Estimated by a model fitted to DFT

ML-r2SCAN+rVV10 run on P63/mmc rhenium(0001) grown on R-3m thallium bismuth telluride (0001) (remark: this method failed a lab check: work of separation) finished: work of separation W_sep = 0.77 J m⁻²